All results below come from a machine-learned surrogate that estimates what the named method would give; none is a calculation or measurement. Some random noise has been added.

The table lists the estimated HSE binding energy of the complex (neutral defects, positive means attraction) for a palladium-for-zinc substitution adjacent to hydrogen in an interstitial position in zinc-blende ZnTe as about 2.01 eV.
Checked the estimated HSE binding energy E_b for neutral defects (energy released on pairing) for a defect pair of Cl at the Sb position and Nb at the Ga position in zinc-blende GaSb (F-43m) and got about 0.8 eV.
Note on an added Na atom on top of the layer paired with an adsorbed Ni atom at nearest-neighbour distance in tungsten diselenide monolayer: pair binding energy (energy of the isolated neutral defects minus that of the neutral pair) with estimated HSE is 1.47 eV.
Question: For a substitutional vanadium impurity at the Y site next to Zn in an interstitial position in cubic Y2O3 (No. 206), what is the pairing energy (neutral defects, energy released on pairing) in estimated HSE? Answer: about 1.5 eV.
The association energy for neutral defects (> 0 is attractive) for a defect pair of a Na-on-Si substitution and interstitial Cu (Na_Si–Cu_i) in sinoite (disilicon dinitride oxide), according to estimated HSE, is about 7.3 eV.
The binding energy of the complex (neutral pair from neutral constituents, > 0 is attractive) that estimated HSE assigns to a Ga substitutional on Sc next to a Cl substitutional on O in cubic scandium(III) oxide is about 1.1 eV.
Estimated HSE binding energy (neutral pair from neutral constituents, positive if bound) for H on O's site next to interstitial Nb in β-Ga2O3 (C2/m): about 0.4 eV.
Estimated HSE predicts the pair binding energy (neutral pair from neutral constituents, energy cost of separating the pair) for a Co–Cl defect pair (Co_Cd–Cl_Te) in zinc-blende CdTe to be 0.3 eV.
The pairing energy (neutral defects, isolated defects minus complex) that estimated HSE assigns to P on N's site next to interstitial Sc in wurtzite GaN (P63mc) is 1.5 eV.
